Neural-network predictions for materials that may not exist:

Crystal  Space group  Theory  Remark  Result
Ag5 Mg2 Ni1  P4/mmm  ML-r2SCAN  -  unscreened plasma frequency 6.80 eV
a-Si0.7Ti0.3O1.71N0.19  -  an ML model of a learned potential  -  density ρ 2.66 g cm⁻³
R-3m BaGeF6(11-20) on F-43m SiC(100), fit 2  -  ML-r²SCAN+rVV10  this method failed a lab check  separation work 1.07 J m⁻²
junction between Mg0.5625Hg0.4375S and Al0.625Ga0.375P0.75Sb0.25 on Hg0.4375Mg0.5625S(110)  -  ML-HSE06 + spin-orbit coupling  this method failed a lab check  conduction band lineup (second layer measured from the first layer) 0.72 eV
Al-terminated Ta2AlC(0001)–Bi(0001) interface  -  ML-r²SCAN+rVV10  this method failed a lab check  ideal work of separation (W_sep) 1.00 J m⁻²
Ag2 Rb1 Se4 Ta1  P-3m1  ML-r²SCAN+rVV10  -  CBM effective mass 1.14 m_e
Bi4GeSe7  Cm  ML-HSE06  -  electronic part of the relative permittivity (εel) 17.0
Sc3MoH9C9O21  R-3m  ML-r²SCAN+U and HSE06  -  static εr 5.64